an ML model of the study of adsorption in HSE06 (starting from r2SCAN's structures) gives Ir3Al3Si(10-14) surface [R-3m, No. 166] a HSE06 ΔE_ads(H) of -0.6 eV.
ML-RPBE gives the (111) surface of GdCu4Ca [F-43m] a CH3 adsorption energy (RPBE) of 0.4 eV.
ML-HSE06 gives Ni6O2B [Fm-3m, No. 225] a predicted Eg of 0.0 eV.
ML-r2SCAN gives Ag2GdPuO6 [Fm-3m, No. 225] a mh of 2.6 m_e.
ML-HSE06 with spin–orbit coupling gives In0.5625Ga0.4375As0.875P0.125/In0.5625Al0.4375As on Ge(110) (remark: this method failed a lab check) a barrier height for electrons going from In0.5625Ga0.4375As0.875P0.125 to In0.5625Al0.4375As of 0.2 eV.
ML-r2SCAN+rVV10 with HSE06 band edges gives a v_H center in C6H4KNO3 [P21/c, No. 14] (remark: further charges may be stable) an acceptor level (0/-1) above Ev of 2.8 eV.
ML-r2SCAN gives BaCuSi2BS7 [P31, No. 144] a static relative permittivity of 9.
ML-PBEsol with spin–orbit coupling gives Mo3Sr [P63/mmc, No. 194] a room-temperature resistivity of 47 μΩ·cm.